{"compound": "PdMg₁₁Pt", "space_group": "C2/m, no. 12", "method": "ML-r2SCAN", "bulk elastic modulus [GPa]": 55}
{"compound": "Hf25Si15B2C3", "space_group": "P63/mcm", "method": "ML-PBEsol", "bulk elastic modulus [GPa]": 161}
{"compound": "Ba₈RhZn₂", "space_group": "C2/m, no. 12", "method": "ML-r²SCAN+rVV10", "bulk elastic modulus [GPa]": 11.4}
{"compound": "Ca₄IrTe₃", "space_group": "I4̄3m, no. 217", "method": "ML-r²SCAN+rVV10", "bulk elastic modulus [GPa]": 44.9}
{"compound": "Y₄Mn₉SbPd₃₇", "space_group": "Pm3̄m, no. 221", "method": "ML-r2SCAN", "bulk elastic modulus [GPa]": 151}
{"compound": "Ir₃Co₂", "space_group": "P6₃/mmc, no. 194", "method": "ML-r2SCAN", "bulk elastic modulus [GPa]": 298}
{"compound": "MgAg2Sr3", "space_group": "Immm", "method": "ML-r2SCAN", "bulk elastic modulus [GPa]": 26.0}
{"compound": "PdCuAl", "space_group": "Cmcm, no. 63", "method": "ML-r2SCAN", "bulk elastic modulus [GPa]": 163}
{"compound": "RbSb₅SeS₈", "space_group": "P1̄, no. 2", "method": "ML-r²SCAN+rVV10", "bulk elastic modulus [GPa]": 22.0}
{"compound": "Sc₅Ir₄Si", "space_group": "P4/mmm, no. 123", "method": "ML-r2SCAN", "bulk elastic modulus [GPa]": 154}
{"compound": "SrCo2O4", "space_group": "P63", "method": "ML-r2SCAN", "bulk elastic modulus [GPa]": 105}
{"compound": "Ta₂V₄W₅", "space_group": "P1̄, no. 2", "method": "ML-r2SCAN", "bulk elastic modulus [GPa]": 247}